ML estimates for real and hypothetical materials (not calculations)

[ML-r2SCAN] orthorhombic LaZn₂Al (No. 63), neutral V_Al defect, aluminum chemical potential at its upper limit: E_f = 1.6 eV
[ML-r2SCAN] IrW on amorphous Al2O3 with 4.5 O/nm² between them (remark: a learned potential made the glass): unrelaxed work of separation = 2.2 J m-2
[ML-r2SCAN] orthorhombic BaPd₄Zn (No. 65), (201) surface plane: workfunction = 3.6 eV
[ML-r2SCAN] S solute in Ru at 500 K: segregation free energy at grain boundaries (ΔF_seg) = -1.7 eV
[ML-r2SCAN] orthorhombic Ir₁₃Rh₃ (No. 69): formation energy per atom = 0.0 eV atom⁻¹
[ML-r2SCAN+U] Ca7CuW8O32 (P-4), Cu and W on each other's sites, charge: 0: formation energy of a close antisite pair = 2.8 eV
[ML-r2SCAN] amorphous SiO2/HfO2 with an oxide layer of 75% In and 25% P (remark: a learned potential made the glass; this method failed a lab check; the HfO2 is largely crystalline): threshold voltage shift = -0.19 V
[ML-r2SCAN] cubic ordered Hg₀.₁₂₅Zn₀.₈₇₅Se (No. 216): mean linear CTE at 300 K = 8 10⁻⁶/K
[an ML model of a dielectric-dependent hybrid+SOC] junction between PbTiO₃ and LaAl₀.₅Lu₀.₅O₃, (001) orientation, at the in-plane lattice constant of BiScO₃ (remark: this method failed a lab check): VBM of the first layer relative to the second layer = 0.9 eV
[ML-r2SCAN+rVV10] bilayer MoPdTeO6 (remark: this method failed a lab check): interfacial work of separation = 0.58 J m-2
[ML-r2SCAN+U] InRhO4 (Cmmm): plasma frequency ω_p = 0.9 eV
[ML-r2SCAN+rVV10] hexagonal CsBaBr₃ (No. 194), at T = 300 K: isotope-pure lattice thermal conductivity (LTC) = 0.4 W/m·K
[ML-r2SCAN] monoclinic Ba₉Al₃Cu₄Si₂ (No. 14): predicted energy gap = 0.0 eV
[ML-HSE06] tetragonal CaBa₃SiN₄ (No. 88), K_Ba defect (remark: further charges may be stable): (0/−) level relative to the valence band maximum = 0.4 eV
[ML-r2SCAN] ZrSi₂/AlN (10-10): interface energy E_int = 1.8 J m-2
[ML-G0W0 with spin-orbit coupling] monoclinic ordered GaS₀.₅Se₀.₅ (No. 8): predicted energy gap = 2.5 eV
[ML-r2SCAN with HSE06 band edges] Gd2TmCu3O6 (P212121), Ni on Cu's site (remark: further charges may be stable; 4f levels left out): (0/−) level relative to the valence band maximum = 2.5 eV
[ML-r2SCAN] triclinic Br₂CrF₈ (No. 2), (111) surface plane: surface energy = 0.1 J m-2
[ML-r2SCAN+rVV10] Mg2GaAsTe2 (P3m1), (10-13) surface: E_vac − E_VBM = 5.4 eV
[ML-r2SCAN] tetragonal Sr₈Ti₇InN₁₆ (No. 99): compression modulus = 124 GPa
[ML-r2SCAN+rVV10] a-Zn₀.₄₈La₀.₂₈Al₀.₂₄O₁.₂₆ (remark: a learned potential made the glass): mass density = 5.3 g/cm3
[ML-r2SCAN] tetragonal CoPd₅Bi (No. 123): plasma frequency ω_p = 3.7 eV
[ML-r2SCAN] orthorhombic strontium metaborate (SrB₂O₄) (No. 66): formation energy per atom = -2.9 eV atom⁻¹
[ML-r2SCAN+rVV10 with HSE06 band edges] cubic PtAs₂ (100) with a cubic K₂Se (111) overlayer: VBM of the film relative to the substrate = -0.4 eV
[ML-r2SCAN+U] Ni7Ga2O10 (P-1), (001) surface, from the bulk band edges: E_vac − E_VBM = 5.4 eV
[ML-G0W0 with spin-orbit coupling] trigonal ZrP₂O₆H₂ (No. 164): predicted energy gap = 7.4 eV
[ML-HSE06] monoclinic KLaCr₂O₈ (No. 14): predicted energy gap = 4.1 eV
[ML-RPBE] tetragonal Zr₅CrSb₂ (No. 140), (100) surface plane: RPBE adsorption energy of H = -0.9 eV
[ML-HSE06] orthorhombic Ba₄CaThH₁₄ (No. 71): predicted energy gap = 2.7 eV
[an ML model of the study of adsorption in HSE06 (starting from r2SCAN's structures)] CdGe2Se3 (Immm), (103) surface: NH₃ adsorption energy (HSE06) = -0.5 eV
[ML-r2SCAN+rVV10 with HSE06 band edges] Li (110) on a Ta₃N₅ (011) (pseudobrookite type) substrate: n-type barrier height = -0.1 eV
[ML-HSE06] rhombohedral Al₃CrS₆ (No. 146), H_Cr defect (remark: further charges may be stable): (+/0) level relative to the valence band maximum = 1.7 eV